Surrogate-model predictions

1. sapphire (Al2O3), substitutional lanthanum on the aluminum sublattice next to lithium replacing an aluminum atom: estimated HSE06 (remark: shallow levels aren't counted) energy of the 0/-1 transition above the valence band top 1.71 eV
2. 4H-SiC, nearest-neighbour pair of Bi on the C sublattice and Sb substituting for C: estimated HSE06 complex binding energy for total charge +3 -0.78 eV
3. α-quartz SiO2, substitutional beryllium on the silicon sublattice beside arsenic at a silicon site: ML-estimated HSE06 binding energy (positive if they attract) (As_Si(+1) + Be_Si(-2) → As_Si–Be_Si(-1)) 2.58 eV
4. monoclinic ZrO2 (space group P21/c), La on Zr's site next to Zn on Zr's site: estimated HSE06 (remark: shallow levels aren't counted) thermodynamic charge transition level (+1/0) from the valence band 0.36 eV